Values estimated by a neural network for possibly hypothetical materials

ML-r2SCAN+rVV10 with HSE06 band edges predicts that AlB2-type ThNi2(0001) on top of monoclinic AlGa3N4(010) [wurtzite (11-20)] (remark: this method failed a lab check) has a hole barrier of 2.2 eV. ML-r2SCAN+rVV10 with HSE06 band edges predicts that Fm-3m Co2MnSn(110) on Pnma Ca2Si(011) (remark: this method failed a lab check) has a hole barrier of 0.3 eV. ML-r2SCAN+rVV10 with HSE06 band edges gives face-centered cubic gold(110) on top of rhombohedral RbErS2(10-14) (remark: this method failed a lab check; 4f levels left out) a hole barrier of 2.0 eV. ML-r2SCAN+rVV10 with HSE06 band edges gives tetragonal niobium arsenide (001) on top of orthorhombic indium monosulfide (101) (remark: this method failed a lab check) a hole barrier of 1.2 eV. ML-r2SCAN+rVV10 with HSE06 band edges predicts that tetragonal MnPd(001) on top of cubic germanium telluride (111) (remark: this method failed a lab check) has a hole barrier of 0.1 eV. ML-r2SCAN+rVV10 with HSE06 band edges gives cubic TmAu(100) on top of trigonal Ge2As2Te5(0001) (remark: this method failed a lab check; 4f levels left out) a hole barrier of 0.4 eV. ML-r2SCAN+rVV10 with HSE06 band edges predicts that hexagonal Ti2InN(0001) on top of hexagonal yttrium fluorosulfide (10-10) (remark: this method failed a lab check) has a hole barrier of 3.1 eV. ML-r2SCAN+rVV10 with HSE06 band edges predicts that tetragonal CuMnAs(100) on top of tetragonal tin dioxide (100) (remark: this method failed a lab check) has a hole barrier of 3.2 eV. ML-r2SCAN+rVV10 with HSE06 band edges predicts that Pm-3m RuAl(100) on R-3c AlF3(11-20) (remark: this method failed a lab check) has a hole barrier of 7.7 eV. ML-r2SCAN+rVV10 with HSE06 band edges predicts that cubic yttrium hexaboride (111) on top of cubic scandium oxide (100) (remark: this method failed a lab check) has a hole barrier of 4.2 eV. ML-r2SCAN+rVV10 with HSE06 band edges gives cubic scandium trialuminide (100) on top of orthorhombic AlGaN2(110) [wurtzite (10-10)] (remark: this method failed a lab check) a hole barrier of 2.7 eV. ML-r2SCAN+rVV10 with HSE06 band edges gives Cmcm ZrSi2(010) on I-42d AgGaSe2(101), fit 2 (remark: this method failed a lab check) a hole barrier of 1.1 eV.